Estimates, from a fitted model

# ML-estimated energy gap [electronvolts]; ML-estimated high-frequency dielectric constant; ML-estimated bulk modulus K [gigapascals]
lanthanum thallium sulfide (LaTlS$_{2}$) 2.46 6.5 40
Rb$_{5}$Cs$_{6}$Sb$_{0.55}$B$_{10.45}$O$_{22}$ 4.83 2.4 35
Cu0.13Ag0.87I 2.73 4.5 25
cesium aluminum zinc telluride (CsAl$_{5}$Zn$_{4}$Te$_{12}$) 2.40 6.5 26
zinc magnesium molybdenum oxide (Zn$_{0.1}$Mg$_{0.9}$MoO$_{4}$) [P2/c, #13] 3.45 4.4 130
Ge$_{0.206}$Sn$_{0.824}$Te 0.32 39 35
In2Ag2Te3S 1.15 8 39
dysprosium terbium tantalum oxide (Dy$_{0.96}$Tb$_{0.04}$TaO$_{4}$) 5.00 4.4 170